The Bi–Y antisite pair in rhombohedral yttrium bismuth telluride (Y2BiTe) (R-3m) (charge: 0) was studied in ML-DFT-r2SCAN, where its close anti-site pair energy equals 6.6 eV.
The As–Ge antisite pair in monoclinic ordered MgGeAs1.5P0.5 (C2) (charge: 0) was studied in ML-r2SCAN+rVV10, where its close anti-site pair energy equals 1.6 eV.
Within ML-DFT-r2SCAN, Nd and Pt on each other's sites in NdPtGa (Pnma) (charge: 0) is found to have a close anti-site pair energy of 3.4 eV.
The C–N antisite pair in rhombohedral Nb6C3N (R3) (charge: 0) was studied in ML-DFT-r2SCAN, where its close anti-site pair energy equals -0.1 eV.
Within ML-DFT-r2SCAN, the Rh–Li antisite pair in trigonal LiTaIn6Pt3Rh5 (P3m1) (charge: 0) is found to have a close anti-site pair energy of 0.7 eV.
Mg and Zn on each other's sites in MgZn3O4 (P-43m) (charge: 0) was studied in ML-DFT-r2SCAN, where its close anti-site pair energy equals 0.0 eV.
The Sb–Ru antisite pair in trigonal Fe15Co9SbRu (P3) (charge: 0) was studied in ML-DFT-r2SCAN, where its close anti-site pair energy equals 0.4 eV.
Ti and Mg on each other's sites in MgTiO3 (R-3) (charge: 0) was studied in ML-DFT-r2SCAN, where its close anti-site pair energy equals 1.5 eV.
Au and Ca on each other's sites in AuCa (Cmcm) (charge: 0) was studied in ML-DFT-r2SCAN, where its close anti-site pair energy equals 2.9 eV.
Within ML-DFT-r2SCAN, the Cu–Nb antisite pair in monoclinic NbCu2SbO4 (P21/m) (charge: 0) is found to have a close anti-site pair energy of 3.3 eV.
The Ru–Cu antisite pair in monoclinic copper ruthenium oxide (CuRuO5) (C2/c) (charge: 0) was studied in ML-DFT-r2SCAN, where its close anti-site pair energy equals 1.7 eV.
Within ML-DFT-r2SCAN, the Bi–Ga antisite pair in orthorhombic bismuth gallium oxide (BiGaO3) (Pnma) (charge: 0) is found to have a close anti-site pair energy of 2.5 eV.
The Rb–As antisite pair in orthorhombic RbH2AsO4 (charge: 0) was studied in ML-DFT-r2SCAN, where its close anti-site pair energy equals 5.3 eV.
The B–Si antisite pair in tetragonal Co5Si2B (I4/mcm) (charge: 0) was studied in ML-DFT-r2SCAN, where its close anti-site pair energy equals 0.9 eV.
The Sr–Sn antisite pair in hexagonal intermetallic MgSrSn (P63mc) (charge: 0) was studied in ML-DFT-r2SCAN, where its close anti-site pair energy equals 4.7 eV.
Within ML-r2SCAN+rVV10, the K–Mn antisite pair in tetragonal KMn2HTe2 (P4/mmm) (charge: 0) is found to have a close anti-site pair energy of 2.3 eV.